Estimates for ideal, clean interfaces

tetragonal Mo3B2(100) on stannite Cu2CdSnTe4(001) by ML-r2SCAN+rVV10 (remark: this method failed a lab check: work of separation) → work of separation (WoS) 2.52 J m-2
cubic YZn(100) on kesterite Cu2ZnSnS4(001) by ML-r2SCAN+rVV10 (remark: this method failed a lab check: work of separation) → work of separation (WoS) 3.48 J m-2